Surrogate-model predictions

With ML-predicted HSE06, we obtain for a Sb–Li defect pair (Sb_Ge–Li_i) in diamond-cubic germanium (remark: shallow levels aren't counted) a trap level Et − Ev (+2/0) of 0.64 eV.
Calculations on a F–Ta defect pair (F_O–Ta_Sc) in bixbyite scandium sesquioxide with ML-predicted HSE06 (remark: shallow levels aren't counted) yield a trap level Et − Ev (+2/+1) of 4.29 eV.